# Predictions of a model fitted to DFT for materials that may not exist (not simulated directly)

Task: estimate the ML-r²SCAN result for ScNiRuP2 in I-4m2.
Answer: Poisson's ratio 0.310

Task: estimate the ML-r²SCAN result for BaSrPb2Cd4O8 in I4/mmm, No. 139.
Answer: Poisson's ratio 0.330

Q: What does ML-r2SCAN+U give for Bi2ZnLaO6 in R3?
A: The Poisson's ratio is 0.350.

Task: estimate the ML-r2SCAN+rVV10 result for CeBr3 in P6_3/mcm, No. 193.
Answer: Poisson's ratio 0.295

Q: What does ML-r²SCAN give for U7PaV7CrSe8 in Cm, No. 8?
A: The Poisson's ratio is 0.257.

Task: estimate the ML-r²SCAN result for B3VMn8 in P3m1, No. 156.
Answer: Poisson's ratio 0.132

Q: What does ML-r²SCAN give for Ti7VB15 in P4/mmm, No. 123?
A: The Poisson's ratio is 0.139.

Q: What does ML-r²SCAN give for ZrPdPtGe in I-4m2?
A: The Poisson's ratio is 0.406.